Output of a DFT surrogate for possibly hypothetical materials (not first-principles results).

junction between InxGa1−xAs (x = 0.3125) and In0.5625Al0.25Ga0.1875As0.8125P0.1875 (substrate: GaAs(001)) by ML-HSE06 + SOC (remark: this method failed a lab check) → CBO (In0.5625Al0.25Ga0.1875As0.8125P0.1875 − In0.3125Ga0.6875As) 0.20 eV
H31C22IBr2O13 in P-4 by ML-r2SCAN+rVV10 → m_h* 15.9 m_0
amorphous In78W11Al11 oxide by ML-r2SCAN+rVV10 (remark: a learned potential made the glass) → formation energy -2.01 eV/atom
ordered CuIn1.5Al0.5 in P-4m2 by ML-r²SCAN → estimated E_gap 0.00 eV
junction between InxAl1−xAs (x = 0.0625) and In0.1875Al0.5Ga0.3125As (substrate: GaAs(001)) by ML-HSE06 + SOC (remark: this method failed a lab check) → CBO (In0.1875Al0.5Ga0.3125As − In0.0625Al0.9375As) 0.13 eV
Ge2As2S7 in P-1 by ML-r²SCAN → ΔE_f -0.28 eV/atom
BaNiScS3 in P-1 by ML-HSE → ε_∞ 6.88
Ba6GeO8 in Fm-3m by ML-r²SCAN → electron effective mass 0.44 m_0
Zr2SiN4 in P-4m2 by ML-r²SCAN → estimated E_gap 0.00 eV
MgIr in Cmcm by ML-r²SCAN → bulk modulus B_0 141 GPa
Sr3Ga2Ge3 in Cmcm by ML-r2SCAN, quasi-harmonic to first order → r2SCAN-calculated average linear thermal expansivity at T = 300 K 17.1 ×10⁻⁶ K⁻¹
Th2CN in P4/mmm by ML-r²SCAN → electron-phonon resistivity at 300 K 23.7 μΩ·cm